Machine-learning estimates for materials that may not exist:

We ran ML-HSE06 + SOC on Si0.875Ge0.03125Sn0.09375/Al0.875Ga0.125As0.875P0.125 on Si0.5Ge0.5(001) (remark: this method failed a lab check) and found that its band offset VBM(first layer) − VBM(second layer) is 0.49 eV. When GaAs0.875P0.125/AlAs on AlP0.625Sb0.375(001) is calculated with ML-HSE06 + SOC (remark: this method failed a lab check), the band offset VBM(first layer) − VBM(second layer) is 0.58 eV. We ran ML-HSE06 + SOC on the Zn₀.₄₃₇₅Cd₀.₅₆₂₅S₀.₅₆₂₅Te₀.₄₃₇₅/In₀.₂₅Al₀.₇₅As₀.₅₆₂₅Sb₀.₄₃₇₅ heterojunction, coherently strained to (001)-oriented GaSb (remark: this method failed a lab check) and found that its band offset VBM(first layer) − VBM(second layer) is -0.58 eV. When the AlAs/InₓGa₁₋ₓAs (x = 0.3125) heterojunction, coherently strained to (001)-oriented InP is calculated with ML-HSE06 + SOC (remark: this method failed a lab check), the band offset VBM(first layer) − VBM(second layer) is -0.47 eV. We ran ML-HSE06 + SOC on In0.5Ga0.5As0.9375Sb0.0625/InAs on InAs(001) (remark: this method failed a lab check) and found that its band offset VBM(first layer) − VBM(second layer) is 0.20 eV. When the Si₁₋ₓGeₓ (x = 0.65625)/ZnₓMg₁₋ₓSe (x = 0.9375) heterojunction, coherently strained to (110)-oriented Si₀.₇₅Ge₀.₂₅ is calculated with ML-HSE06 + SOC (remark: this method failed a lab check), the band offset VBM(first layer) − VBM(second layer) is 1.28 eV. When In0.75Al0.25As/ZnTe on InP(001) is calculated with ML-HSE06 + SOC (remark: this method failed a lab check), the band offset VBM(first layer) − VBM(second layer) is -0.16 eV. When AlSb/CdTe on CdTe(001) is calculated with ML-HSE06 + SOC (remark: this method failed a lab check), the band offset VBM(first layer) − VBM(second layer) is 0.48 eV. We ran ML-HSE06 + SOC on InAs/AlP on InP(001) (remark: this method failed a lab check) and found that its band offset VBM(first layer) − VBM(second layer) is 0.76 eV. When the InₓGa₁₋ₓAs (x = 0.25)/In₀.₈₇₅Al₀.₁₂₅As₀.₇₅P₀.₂₅ heterojunction, coherently strained to (001)-oriented InP is calculated with ML-HSE06 + SOC (remark: this method failed a lab check), the band offset VBM(first layer) − VBM(second layer) is 0.18 eV. When the MgS₀.₅Se₀.₄₃₇₅Te₀.₀₆₂₅/GaAs₁₋ₓPₓ (x = 0.8125) heterojunction, coherently strained to (110)-oriented GaAs is calculated with ML-HSE06 + SOC (remark: this method failed a lab check), the band offset VBM(first layer) − VBM(second layer) is -1.34 eV. When the GaP/ZnₓMg₁₋ₓS (x = 0.875) heterojunction, coherently strained to (001)-oriented GaAs is calculated with ML-HSE06 + SOC (remark: this method failed a lab check), the band offset VBM(first layer) − VBM(second layer) is 1.13 eV. When the Al₀.₈₇₅Ga₀.₁₂₅As₀.₃₁₂₅P₀.₆₈₇₅/AlAs heterojunction, coherently strained to (110)-oriented GaP is calculated with ML-HSE06 + SOC (remark: this method failed a lab check), the band offset VBM(first layer) − VBM(second layer) is -0.40 eV. When the In₀.₅₆₂₅Ga₀.₄₃₇₅As₀.₂₅P₀.₇₅/InP heterojunction, coherently strained to (110)-oriented InP is calculated with ML-HSE06 + SOC (remark: this method failed a lab check), the band offset VBM(first layer) − VBM(second layer) is 0.23 eV. When the InP/In₀.₂₅Al₀.₆₂₅Ga₀.₁₂₅P heterojunction, coherently strained to (001)-oriented InP is calculated with ML-HSE06 + SOC (remark: this method failed a lab check), the band offset VBM(first layer) − VBM(second layer) is 0.02 eV. We ran ML-HSE06 + SOC on the InP/In₀.₈₇₅Ga₀.₁₂₅As₀.₆₈₇₅P₀.₃₁₂₅ heterojunction, coherently strained to (110)-oriented InAs (remark: this method failed a lab check) and found that its band offset VBM(first layer) − VBM(second layer) is -0.24 eV. We ran ML-HSE06 + SOC on the AlSb/MgₓZn₁₋ₓO (x = 0.1875) heterojunction, coherently strained to (101̄0)-oriented GaN (remark: this method failed a lab check) and found that its band offset VBM(first layer) − VBM(second layer) is 1.87 eV. We ran ML-HSE06 + SOC on the AlₓGa₁₋ₓN (x = 0.1875)/InₓAl₁₋ₓN (x = 0.0625) heterojunction, coherently strained to (0001)-oriented AlN (remark: this method failed a lab check) and found that its band offset VBM(first layer) − VBM(second layer) is 0.56 eV. When the Hg₀.₃₁₂₅Zn₀.₆₈₇₅S₀.₁₂₅Se₀.₈₇₅/Hg₀.₁₈₇₅Cd₀.₁₂₅Mg₀.₆₈₇₅Se heterojunction, coherently strained to (001)-oriented GaSb is calculated with ML-HSE06 + SOC (remark: this method failed a lab check), the band offset VBM(first layer) − VBM(second layer) is 0.63 eV. When the InₓGa₁₋ₓAs (x = 0.75)/AlAs₁₋ₓSbₓ (x = 0.375) heterojunction, coherently strained to (001)-oriented In₀.₇₅Al₀.₂₅As is calculated with ML-HSE06 + SOC (remark: this method failed a lab check), the band offset VBM(first layer) − VBM(second layer) is 0.05 eV. We ran ML-HSE06 + SOC on the AlₓGa₁₋ₓAs (x = 0.9375)/ZnS₀.₅Se₀.₄₃₇₅Te₀.₀₆₂₅ heterojunction, coherently strained to (110)-oriented In₀.₅₆₂₅Al₀.₄₃₇₅P (remark: this method failed a lab check) and found that its band offset VBM(first layer) − VBM(second layer) is 0.53 eV. When Al0.5625Ga0.4375As/GaAs on GaAs0.375P0.625(001) is calculated with ML-HSE06 + SOC (remark: this method failed a lab check), the band offset VBM(first layer) − VBM(second layer) is -0.33 eV. When the InAs₁₋ₓPₓ (x = 0.75)/GaAs₁₋ₓSbₓ (x = 0.25) heterojunction, coherently strained to (001)-oriented InP is calculated with ML-HSE06 + SOC (remark: this method failed a lab check), the band offset VBM(first layer) − VBM(second layer) is -0.57 eV. When In0.875Ga0.125As/In0.875Al0.125P on In0.3125Al0.6875As(110) is calculated with ML-HSE06 + SOC (remark: this method failed a lab check), the band offset VBM(first layer) − VBM(second layer) is 0.71 eV.